Machine-learning estimates, not calculations

Within ML-r²SCAN, Hf diffusing interstitially in wurtzite beryllia (4+ charge state) is found to have a migration barrier of 2.8 eV. Within ML-HSE, Sb migration by the interstitial mechanism in CdTe in F-43m (zinc-blende, charge +1) is found to have a migration barrier of 0.64 eV.